Estimates for ideal, clean interfaces

crystal, method, remark, ideal work of separation [J/m^2]
Fm-3m PrH2(110) on Cmcm ZrGe2(001), ML-predicted r2SCAN+rVV10, -, 1.49
Ca(001)/rock salt-structured TaN(110) interface, ML-predicted r2SCAN+rVV10, "this method has passed no lab check, and failed one on pairs that react", 2.86
MoN(11-20) on a SrHg(111) substrate, ML-predicted r2SCAN+rVV10, -, 2.19
Ba3SnO(100) on a TaB2(0001) substrate, ML-predicted r2SCAN+rVV10, -, 2.36
MoN(10-11) on a W2B(101) substrate, ML-predicted r2SCAN+rVV10, -, 5.13
Sc3InN(110) on a CdSnAs2(101) substrate, ML-predicted r2SCAN+rVV10, this method failed a lab check: work of separation, 2.15
CuAl(001) on a HgIn(10-14) substrate, ML-predicted r2SCAN+rVV10, -, 2.01
P4/mmm CoPt(100) on P42/mnm ZnF2(100), ML-predicted r2SCAN+rVV10, this method failed a lab check: work of separation, 0.93
Nb2C(201) on a LaSn3(100) substrate, ML-predicted r2SCAN+rVV10, -, 2.74
Imma BaAg2(011) on Cmcm Pd3S(110), ML-predicted r2SCAN+rVV10, -, 2.31
Pb(111) on LiYF4(101) (scheelite structure), ML-predicted r2SCAN+rVV10, this method failed a lab check: a work of adhesion's change between two substrates, 0.29
IrO2(110) on a NbRuSb(100) substrate, ML-predicted r2SCAN+rVV10, this method failed a lab check: work of separation, 3
P4/mmm MnPt(110) on Fd-3m TiW(111) [bcc (111)], ML-predicted r2SCAN+rVV10, -, 4.25
I-42m V3S(110) on P63mc PbI2(0001) [4H polytype], ML-predicted r2SCAN+rVV10, this method failed a lab check: work of separation, 0.72
NiB(010) on a SrTiO3(100) substrate, ML-predicted r2SCAN+rVV10, this method failed a lab check: work of separation, 1.01
ThGe(100) on a CdSnP2(100) substrate, ML-predicted r2SCAN+rVV10, this method failed a lab check: work of separation, 1.38